According to ML-r2SCAN+rVV10, amorphous Sb38Ge21P12Te29 (remark: a learned potential made the glass) has a density of 5.60 g/cm³.

According to ML-r2SCAN+rVV10, amorphous As12P22Ag7Se59 (remark: a learned potential made the glass) has a density of 4.39 g/cm³.

According to ML-r2SCAN+rVV10, amorphous 52.7Ta2O5-32.1TiO2-15.3GeO2 (mol%) (remark: a learned potential made the glass) has a density of 6.59 g/cm³.

According to ML-r2SCAN, Fe58Co32Nb10 amorphous alloy (remark: a learned potential made the glass) has a density of 8.18 g/cm³.

According to ML-r2SCAN+rVV10, amorphous Hf46Ta35Al19 oxide (remark: a learned potential made the glass) has a density of 7.95 g/cm³.

According to ML-r2SCAN+rVV10, amorphous 73ZrO2-27SnO2 (mol%) (remark: a learned potential made the glass) has a density of 5.77 g/cm³.

At the ML-r2SCAN+rVV10 level, amorphous 37Ta2O5-63CaO (mol%) (remark: a learned potential made the glass) shows a density of 6.14 g/cm³.

According to ML-r2SCAN, a-Si68Zr27Nb5 (remark: a learned potential made the glass) has a density of 5.03 g/cm³.

At the ML-r2SCAN level, La64B29Ti7 amorphous alloy (remark: a learned potential made the glass) shows a density of 5.87 g/cm³.

At the ML-r2SCAN+rVV10 level, amorphous B59Mg41 oxide (remark: a learned potential made the glass) shows a density of 2.48 g/cm³.

According to ML-r2SCAN+rVV10, a-As37Ga17Ge8Se38 (remark: a learned potential made the glass) has a density of 4.74 g/cm³.

At the ML-r2SCAN+rVV10 level, a-Si0.9Zr0.1O1.405N0.396 (remark: a learned potential made the glass) shows a density of 2.72 g/cm³.

According to ML-r2SCAN+rVV10, amorphous 53.3ZrO2-38TiO2-8.7Ta2O5 (mol%) (remark: a learned potential made the glass) has a density of 5.49 g/cm³.

According to ML-r2SCAN+rVV10, a-Al0.8Ca0.14B0.06O0.378N0.702 (remark: a learned potential made the glass) has a density of 2.97 g/cm³.

At the ML-r2SCAN+rVV10 level, amorphous 68.9ZnO-13Nb2O5-18.1SiO2 (mol%) (remark: a learned potential made the glass) shows a density of 4.80 g/cm³.

According to ML-r2SCAN, a-Zr67Mo15N7P11 (remark: a learned potential made the glass) has a density of 6.77 g/cm³.